| Formula | Space group | Functional | Unscreened plasma frequency [eV] |
|---|---|---|---|
| Y₄RuAg₂Nb | R3̄m, no. 166 | ML-r²SCAN | 3.2 |
| La2Au4Pt2O | I4/mmm | ML-r²SCAN | 3.7 |
| Zr2Pd5Cu | Pbam | ML-r²SCAN | 3.0 |
| CrRh9Ir2 | R3m | ML-r²SCAN | 6.1 |
| SeMgPt₄Si₂ | P4/mmm, no. 123 | ML-r²SCAN | 4.9 |
| ReCo₃Al₄ | R3̄m, no. 166 | ML-r²SCAN | 4.1 |
| Ca₂MgSc₃Ga₄ | P4̄m2, no. 115 | ML-r²SCAN | 2.7 |
| Ca₂InNiSbIr₄Pt | Cmm2, no. 35 | ML-r²SCAN | 2.8 |
| Li3B2C6 | Fmm2 | ML-r²SCAN | 4.5 |
| Cu₂Si₈In | C2/m, no. 12 | ML-r²SCAN | 3.1 |
| Co2ScTh2S | Fd-3m | ML-r²SCAN | 3.0 |
| CuZn₄ | Immm, no. 71 | ML-r²SCAN | 8.8 |